Estimated by a model fitted to DFT

Compound	Method	Remark	Work of separation W_sep [J/m2]
SnF3 (100) with a ScAl3 (100) overlayer	ML-predicted r2SCAN+rVV10	this method failed a lab check: work of separation	1.43
P42/mnm ZnSb2O6(100) on Fm-3m CaO(100)	ML-predicted r2SCAN+rVV10	-	0.76
Ti (0001) with a Be (10-11) overlayer	ML-predicted r2SCAN+rVV10	-	4.06
Pm-3m LaZn(110) on C2/c Cu6Sn5(001)	ML-predicted r2SCAN+rVV10	-	2.35
YSF (0001) with a Na2S (111) overlayer	ML-predicted r2SCAN+rVV10	-	0.98
Im-3m V(110) on Fd-3m NdMg2(100)	ML-predicted r2SCAN+rVV10	-	2.78
GaP (110) with a trigonal Si3N4 (10-10) overlayer	ML-predicted r2SCAN+rVV10	-	1.9
RbLaSe2 (0001) with a CdBr2 (0001) [4H polytype] overlayer	ML-predicted r2SCAN+rVV10	-	0.17
P-3m1 Pr2O2Se(0001) on Pnma GeS(001)	ML-predicted r2SCAN+rVV10	-	0.5
NdOBr (001) with a NaBr (100) overlayer	ML-predicted r2SCAN+rVV10	-	0.33
Th (111) with a HfC (100) overlayer	ML-predicted r2SCAN+rVV10	-	2.47
P42/mnm NiF2(110) on P-4m2 InGaSb2(001) [zincblende (100)]	ML-predicted r2SCAN+rVV10	-	0.58
F-43m ZnSe(100) on Pm-3m KZnF3(110)	ML-predicted r2SCAN+rVV10	-	0.49
AgBr (100) with a NdSe (100) overlayer	ML-predicted r2SCAN+rVV10	this method failed a lab check: work of separation	1.16
Na3P (0001) with a trigonal SiO2 (01-11) overlayer	ML-predicted r2SCAN+rVV10	-	1.31
VNi3 (101) with a Co2B (101) overlayer	ML-predicted r2SCAN+rVV10	-	5.75
Pnma Ir2Si(010) on Pnma CoB(210)	ML-predicted r2SCAN+rVV10	-	4.1
C2/m TaSb2(10-1) on Fm-3m Au(100)	ML-predicted r2SCAN+rVV10	-	1.53
BaNb4O6 (001) with a LaSn3 (100) overlayer	ML-predicted r2SCAN+rVV10	-	1.29
ZnGa2Se4 (100) with a Cs2TeBr6 (100) overlayer	ML-predicted r2SCAN+rVV10	-	0.16
P42/mnm MoO2(100) on I4/mcm Mo5Si3(110)	ML-predicted r2SCAN+rVV10	-	2.71
Sr3Sn2O7 (100) with a CuBS2 (101) overlayer	ML-predicted r2SCAN+rVV10	-	0.83
Pm-3m HoRh(111) on Fm-3m ZrC(100)	ML-predicted r2SCAN+rVV10	-	2.76
Pm-3m RuAl(110) on C2/m Ni3Sn4(100)	ML-predicted r2SCAN+rVV10	-	3.21